Machine-learning estimates, not calculations

Crystal & Theory & Remark & Work of separation [J/m²] \\
\hline
Cu (100) [Fm$\bar{3}$m]/PbSb$_{2}$O$_{6}$ (10$\bar{1}$1) [P$\bar{3}$1m] & ML-estimated r2SCAN+rVV10 & this method failed a lab check: work of separation & 1.57 \\